Approximate values: calculated results with some random noise added.

We consider a nitrogen–vacancy defect pair (N$_{O}$–V$_{O}$) in quartz (silicon dioxide) (P3$_2$21) (remark: N_O–v_O(0) has rearranged away from the named sites), for which the approximate r2SCAN pair binding energy (positive = bound) for N$_{O}$[0] + V$_{O}$[0] ⇌ (N$_{O}$-V$_{O}$)[0] is about 1.9 eV.
In approximate HSE06, the pair binding energy (positive = bound) for E$_F$ at the VBM associated with N on O's site next to N on O's site in ZrSiO4 (I41/amd) (remark: N_O–N_O(+4) may not be converged; the host may rearrange around N_O–N_O(+4); N_O(+5) can rearrange into a lower defect; N_O(+5) may not be converged; the host may rearrange around N_O(+5)) is -2.9 eV.
Note on a silicon–titanium defect pair (Si$_{Al}$–Ti$_{Al}$) in alpha-aluminum oxide: pair binding energy (positive = bound) for Si$_{Al}$[1+] + Ti$_{Al}$[1-] ⇌ (Si$_{Al}$-Ti$_{Al}$)[0] with approximate PBE0 is 0.31 eV.
Method: approximate HSE06; property: pair binding energy (positive = bound) for E$_F$ at midgap; structure: In on Zn's site next to Mg on Zn's site in wurtzite ZnO (P63mc); value: 0.0 eV.
The approximate r2SCAN prediction for the pair binding energy (positive = bound) for F$_{O}$[1+] + Si$_{Hf}$[0] ⇌ (F$_{O}$-Si$_{Hf}$)[1+] of a fluorine–silicon defect pair (F$_{O}$–Si$_{Hf}$) in zircon-type hafnium orthosilicate is 1.1 eV.
If approximate HSE06 is used for a calcium–hafnium defect pair (Ca$_{Ga}$–Hf$_{Ga}$) in monoclinic gallium(III) oxide, the resulting pair binding energy (positive = bound) for E$_F$ at the CBM is 0.49 eV.
In this work, the pair binding energy (positive = bound) for Fe$_{Ga}$[1+] + Ge$_{Ga}$[1+] ⇌ (Fe$_{Ga}$-Ge$_{Ga}$)[2+] for an iron–germanium defect pair (Fe$_{Ga}$–Ge$_{Ga}$) in β-gallium(III) oxide (C2/m) at the approximate PBE0 level is -0.49 eV.
Entry for an oxygen–oxygen defect pair (O$_{i}$–O$_{i}$) in monoclinic zirconium dioxide (remark: O_i–O_i(0) is lower with its parts further apart): approximate HSE06 pair binding energy (positive = bound) for O$_{i}$[0] + O$_{i}$[0] ⇌ (O$_{i}$-O$_{i}$)[0] = about -0.20 eV.
Within approximate HSE06, the pair binding energy (positive = bound) for E$_F$ at the CBM for a phosphorus–hydrogen defect pair (P$_{Si}$–H$_{i}$) in silicon comes to 0.60 eV.
Within the approximate HSE06 approximation, the pair binding energy (positive = bound) for E$_F$ at midgap for an aluminum–sulfur defect pair (Al$_{Si}$–S$_{O}$) in low quartz (silicon dioxide) takes the value 0.0 eV.
Question: For a vacancy–hydrogen defect pair (V$_{O}$–H$_{i}$) in alpha-aluminum oxide, what is the pair binding energy (positive = bound) for V$_{O}$[0] + H$_{i}$[1-] ⇌ (V$_{O}$-H$_{i}$)[1-] in approximate HSE06? Answer: about 0.2 eV.
Next is a scandium–yttrium defect pair (Sc$_{Hf}$–Y$_{Hf}$) in HZO (Pc, atomically ordered alloy) (remark: the host may rearrange around Sc_Hf–Y_Hf(+2); the host may rearrange around Sc_Hf(+1); the host may rearrange around Y_Hf(+1)), where approximate HSE06 puts the pair binding energy (positive = bound) for Sc$_{Hf}$[1+] + Y$_{Hf}$[1+] ⇌ (Sc$_{Hf}$-Y$_{Hf}$)[2+] at 0.88 eV.
With exchange and correlation described by approximate HSE06, the pair binding energy (positive = bound) for E$_F$ at midgap for a boron–boron defect pair (B$_{C}$–B$_{Si}$) in 3C-silicon carbide is about 0.81 eV.
This section concerns S on O's site next to a vacancy of O in β-Ga2O3 (C2/m), whose pair binding energy (positive = bound) for E$_F$ at the CBM in approximate HSE06 is -0.16 eV.
With approximate r2SCAN, the pair binding energy (positive = bound) for V$_{Si}$[0] + H$_{i}$[1-] ⇌ (V$_{Si}$-H$_{i}$)[1-] for a vacancy–hydrogen defect pair (V$_{Si}$–H$_{i}$) in zinc-blende SiGe (atomically ordered alloy) is about 1.88 eV.
Estimated pair binding energy (positive = bound) for V$_{Si}$[1-] + H$_{i}$[1+] ⇌ (V$_{Si}$-H$_{i}$)[0] for a vacancy–hydrogen defect pair (V$_{Si}$–H$_{i}$) in hafnon (hafnium orthosilicate) (remark: the host may rearrange around v_Si–H_i(0); v_Si can rearrange into a lower defect) (approximate HSE06): 2.66 eV.
